A fitted model's guesses (not first-principles results)

crystal	functional	remark	result
Ba$_{0.5}$Pb$_{0.5}$SnO$_3$/LaYO$_3$ interface, (001) orientation, at the in-plane lattice constant of LaAl$_{0.5}$Lu$_{0.5}$O$_3$	an ML model of a dielectric-dependent hybrid + spin-orbit coupling	this method failed a lab check	conduction band lineup (LaYO$_3$ measured from Ba$_{0.5}$Pb$_{0.5}$SnO$_3$) 3.75 eV
Ba$_{0.5}$Pb$_{0.5}$SnO$_3$/Sr$_{0.5}$Ca$_{0.5}$Zr$_{0.5}$Hf$_{0.5}$O$_3$ interface, (001) orientation, at the in-plane lattice constant of KTa$_{0.25}$Nb$_{0.75}$O$_3$	an ML model of a dielectric-dependent hybrid + spin-orbit coupling	this method failed a lab check	conduction band lineup (Sr$_{0.5}$Ca$_{0.5}$Zr$_{0.5}$Hf$_{0.5}$O$_3$ measured from Ba$_{0.5}$Pb$_{0.5}$SnO$_3$) 2.49 eV
β-(In$_{0.125}$Ga$_{0.875}$)$_2$O$_3$/β-AlGaO$_3$ interface, (001) orientation, at the in-plane lattice constant of β-AlIn$_{0.25}$Ga$_{0.75}$O$_3$	an ML model of a dielectric-dependent hybrid + spin-orbit coupling	this method failed a lab check	conduction band lineup (β-AlGaO$_3$ measured from β-In$_{0.25}$Ga$_{1.75}$O$_3$) 1.11 eV
β-Al$_{1.25}$In$_{0.5}$Ga$_{0.25}$O$_3$/β-Al$_{1.25}$In$_{0.25}$Ga$_{0.5}$O$_3$ interface, (001) orientation, at the in-plane lattice constant of β-Ga$_2$O$_3$	an ML model of a dielectric-dependent hybrid + spin-orbit coupling	this method failed a lab check	conduction band lineup (β-Al$_{1.25}$In$_{0.25}$Ga$_{0.5}$O$_3$ measured from β-Al$_{1.25}$In$_{0.5}$Ga$_{0.25}$O$_3$) 0.22 eV